Estimated by a model fitted to DFT

Task: estimate the ML-predicted r²SCAN+rVV10 result for a PrCd (100)/Cu2ZnGeSe4 (101) junction (remark: this method failed a lab check: work of separation).
Answer: work of separation 3.06 J m-2

Q: What does ML-predicted r²SCAN+rVV10 give for I4/m Zr5Te4(100) on Fm-3m AgCl(110) (remark: this method failed a lab check: work of separation)?
A: The work of separation is 1.36 J m-2.

Q: What does ML-predicted r²SCAN+rVV10 give for Pca21 PtGeSe(010) on F-43m TiPtGe(100)?
A: The work of separation is 2.09 J m-2.

Task: estimate the ML-predicted r²SCAN+rVV10 result for In (101) deposited on Ca-ended CaSnO3 (010) (remark: this method failed a lab check: a work of adhesion's change between two substrates).
Answer: work of separation 0.75 J m-2

Q: What does ML-predicted r²SCAN+rVV10 give for a LiF (100)/Si2N2O (110) junction?
A: The work of separation is 1.04 J m-2.

Q: What does ML-predicted r²SCAN+rVV10 give for a TmIn3 (110)/TaAs2 (10-1) junction?
A: The work of separation is 1.68 J m-2.

Q: What does ML-predicted r²SCAN+rVV10 give for a Pd2B (101)/AlInP2 (112) [zincblende (110)] junction (remark: this method failed a lab check: work of separation)?
A: The work of separation is 1.61 J m-2.

Q: What does ML-predicted r²SCAN+rVV10 give for R-3m Ba2NF(10-14) on I4/mmm Th2N2Te(102)?
A: The work of separation is 1.23 J m-2.

Q: What does ML-predicted r²SCAN+rVV10 give for a ScNi2 (110)/Zr (0001) junction?
A: The work of separation is 4.22 J m-2.

Q: What does ML-predicted r²SCAN+rVV10 give for a ScRh3 (100)/ZrMo2O8 (001) junction (remark: this method failed a lab check: work of separation)?
A: The work of separation is 2.1 J m-2.

Task: estimate the ML-predicted r²SCAN+rVV10 result for a CsPbCl3 (100)/Ba2OTe (001) junction.
Answer: work of separation 0.41 J m-2

Task: estimate the ML-predicted r²SCAN+rVV10 result for a tetragonal HfO2 (100)/LaNbO4 (010) junction.
Answer: work of separation 1.46 J m-2

Q: What does ML-predicted r²SCAN+rVV10 give for a Mo (100)/IrO2 (101) junction?
A: The work of separation is 4.57 J m-2.

Task: estimate the ML-predicted r²SCAN+rVV10 result for a Cd (0001)/Bi2Ru2O7 (111) junction.
Answer: work of separation 1.03 J m-2

Task: estimate the ML-predicted r²SCAN+rVV10 result for a CoGa3 (001)/PbS (100) junction (remark: this method failed a lab check: work of separation).
Answer: work of separation 1.28 J m-2

Task: estimate the ML-predicted r²SCAN+rVV10 result for an Ag (111)/Mo2N (101) junction.
Answer: work of separation 2.84 J m-2

Q: What does ML-predicted r²SCAN+rVV10 give for a wurtzite CuI (10-10)/LuVO4 (100) junction?
A: The work of separation is 0.24 J m-2.

Q: What does ML-predicted r²SCAN+rVV10 give for Co(0001) on Si-ended W5Si3(110) (W5Si3 structure) (remark: this method has passed no lab check, and failed one on pairs that react)?
A: The work of separation is 4.2 J m-2.

Task: estimate the ML-predicted r²SCAN+rVV10 result for a fcc Co (110)/MgI2 (0001) junction (remark: this method failed a lab check: work of separation).
Answer: work of separation 0.52 J m-2

Task: estimate the ML-predicted r²SCAN+rVV10 result for a WB (112)/Co2Al9 (001) junction.
Answer: work of separation 3.62 J m-2

Task: estimate the ML-predicted r²SCAN+rVV10 result for a SrGa4 (103)/SrZn2As2 (10-11) junction (remark: this method failed a lab check: work of separation).
Answer: work of separation 1.02 J m-2

Q: What does ML-predicted r²SCAN+rVV10 give for a TaNi2 (001)/WSi2 (110) junction?
A: The work of separation is 4.65 J m-2.

Q: What does ML-predicted r²SCAN+rVV10 give for a MoSi2 (001)/GeF2 (011) junction (remark: this method failed a lab check: work of separation)?
A: The work of separation is 0.97 J m-2.

Task: estimate the ML-predicted r²SCAN+rVV10 result for a c-BN (100)/LiZnN (100) junction.
Answer: work of separation 5.18 J m-2